Values estimated by a neural network for materials that may not exist.

compound  functional  interfacial dipole [eV]
hexagonal MoS2 (0001) on a SrN2O6 (100) substrate  ML-r2SCAN+rVV10  0.06
MoO3 (100) on a Si (110) substrate, lattice match 2  ML-r2SCAN+rVV10  1.74